Learned estimates of DFT results (not calculations).

[ML-r2SCAN] YLi(MoO₄)₂ (space group #11): static dielectric constant ε_0 = 12
[ML-r2SCAN] ScSnNbO₆ (space group #61): static dielectric constant ε_0 = 26
[ML-r2SCAN+U and HSE06] SrCu₁₀O₆ (space group #115): static dielectric constant ε_0 = 9
[ML-r2SCAN and r2SCAN+rVV10] BaSrCa₂Sb₂Se (space group #107): static dielectric constant ε_0 = 21
[ML-r2SCAN and HSE06] BaCu₂F₆ (space group #11): static dielectric constant ε_0 = 8
[ML-r2SCAN] LuBO₂Te (space group #1): static dielectric constant ε_0 = 11
[ML-r2SCAN] Mg₂BeAs₂ (space group #164): static dielectric constant ε_0 = 23
[ML-r2SCAN] NaMg₂H₅ (space group #221): static dielectric constant ε_0 = 13
[ML-r2SCAN] kotoite-type Cd₃(BO₃)₂: static dielectric constant ε_0 = 10
[ML-r2SCAN] ZrTa(PO4)3 (space group R3c): static dielectric constant ε_0 = 10
[ML-r2SCAN] Cu₂InGaTe₄ (space group #121): static dielectric constant ε_0 = 14
[ML-r2SCAN+U, with HSE06's ε∞] Mn₃Al₂B₄S₁₂ (space group #122): static dielectric constant ε_0 = 8